Surrogate-model predictions

{"formula": "Pd3Te2(010) deposited on Sr2Ru3O10(10-1)", "xc": "ML-predicted r²SCAN+rVV10", "work of separation [J/m²]": 1.16}
{"formula": "GdInO3(10-10) deposited on CaS(100)", "xc": "ML-predicted r²SCAN+rVV10", "work of separation [J/m²]": 0.77}
{"formula": "Na(110) deposited on YPO4(100)", "xc": "ML-predicted r²SCAN+rVV10", "remark": "this method failed a lab check: a work of adhesion's change between two substrates", "work of separation [J/m²]": 0.65}
{"formula": "BaPd(111) deposited on MoC(11-20)", "xc": "ML-predicted r²SCAN+rVV10", "work of separation [J/m²]": 2.27}